ML estimates for real and hypothetical materials (not simulated directly):

| Formula | Method | Remark | Result |
|---|---|---|---|
| In0.8125Ga0.1875As0.625P0.375/InP on AlSb(001) | ML-HSE06 with spin–orbit coupling | this method failed a lab check | barrier height for holes going from In$_{0.8125}$Ga$_{0.1875}$As$_{0.625}$P$_{0.375}$ to InP 0.22 eV |
| Al$_{0.875}$Ga$_{0.125}$As$_{0.9375}$P$_{0.0625}$/In$_{0.375}$Al$_{0.5625}$Ga$_{0.0625}$As heterojunction grown on GaAs(001) | ML-HSE06 with spin–orbit coupling | this method failed a lab check | barrier height for holes going from Al$_{0.875}$Ga$_{0.125}$As$_{0.9375}$P$_{0.0625}$ to In$_{0.375}$Al$_{0.5625}$Ga$_{0.0625}$As -0.35 eV |
| GaP$_{0.375}$Sb$_{0.625}$/Al$_{0.375}$Ga$_{0.625}$As$_{0.9375}$Sb$_{0.0625}$ heterojunction grown on AlP$_{0.375}$Sb$_{0.625}$(110) | ML-HSE06 with spin–orbit coupling | this method failed a lab check | barrier height for holes going from GaP$_{0.375}$Sb$_{0.625}$ to Al$_{0.375}$Ga$_{0.625}$As$_{0.9375}$Sb$_{0.0625}$ 0.39 eV |
| InAs$_{0.875}$P$_{0.125}$/GaSb heterojunction grown on In$_{0.0625}$Ga$_{0.9375}$Sb(001) | ML-HSE06 with spin–orbit coupling | this method failed a lab check | barrier height for holes going from InAs$_{0.875}$P$_{0.125}$ to GaSb -0.57 eV |
| In0.125Al0.875N/Al0.875Ga0.125N on GaN(10−10) | ML-HSE06 with spin–orbit coupling | this method failed a lab check | barrier height for holes going from In$_{0.125}$Al$_{0.875}$N to Al$_{0.875}$Ga$_{0.125}$N 0.06 eV |
| In0.3125Ga0.6875P/In0.1875Ga0.8125As0.8125P0.1875 on Al0.8125Ga0.1875As(001) | ML-HSE06 with spin–orbit coupling | this method failed a lab check | barrier height for holes going from In$_{0.3125}$Ga$_{0.6875}$P to In$_{0.1875}$Ga$_{0.8125}$As$_{0.8125}$P$_{0.1875}$ -0.36 eV |
| In$_{0.875}$Ga$_{0.125}$As$_{0.625}$P$_{0.375}$/ZnSe$_{0.4375}$Te$_{0.5625}$ heterojunction grown on In$_{0.9375}$Ga$_{0.0625}$P(001) | ML-HSE06 with spin–orbit coupling | this method failed a lab check | barrier height for holes going from In$_{0.875}$Ga$_{0.125}$As$_{0.625}$P$_{0.375}$ to ZnSe$_{0.4375}$Te$_{0.5625}$ 0.20 eV |
| AlAs$_{0.875}$P$_{0.125}$/In$_{0.5}$Al$_{0.1875}$Ga$_{0.3125}$P heterojunction grown on GaAs(001) | ML-HSE06 with spin–orbit coupling | this method failed a lab check | barrier height for holes going from AlAs$_{0.875}$P$_{0.125}$ to In$_{0.5}$Al$_{0.1875}$Ga$_{0.3125}$P -0.02 eV |
| Ge/Si$_{0.65625}$Ge$_{0.28125}$Sn$_{0.0625}$ heterojunction grown on Ge(110) | ML-HSE06 with spin–orbit coupling | this method failed a lab check | barrier height for holes going from Ge to Si$_{0.65625}$Ge$_{0.28125}$Sn$_{0.0625}$ 0.36 eV |
| Si$_{0.71875}$Ge$_{0.28125}$/Si$_{0.9375}$Ge$_{0.0625}$ heterojunction grown on Si$_{0.03}$Ge$_{0.97}$(001) | ML-HSE06 with spin–orbit coupling | this method failed a lab check | barrier height for holes going from Si$_{0.71875}$Ge$_{0.28125}$ to Si$_{0.9375}$Ge$_{0.0625}$ 0.09 eV |
| In0.5625Al0.4375P/Al0.6875Ga0.3125As0.25Sb0.75 on InP(001) | ML-HSE06 with spin–orbit coupling | this method failed a lab check | barrier height for holes going from In$_{0.5625}$Al$_{0.4375}$P to Al$_{0.6875}$Ga$_{0.3125}$As$_{0.25}$Sb$_{0.75}$ -0.92 eV |
| In$_{0.5625}$Ga$_{0.4375}$As$_{0.0625}$Sb$_{0.9375}$/In$_{0.375}$Al$_{0.625}$As$_{0.375}$Sb$_{0.625}$ heterojunction grown on GaSb(001) | ML-HSE06 with spin–orbit coupling | this method failed a lab check | barrier height for holes going from In$_{0.5625}$Ga$_{0.4375}$As$_{0.0625}$Sb$_{0.9375}$ to In$_{0.375}$Al$_{0.625}$As$_{0.375}$Sb$_{0.625}$ 0.57 eV |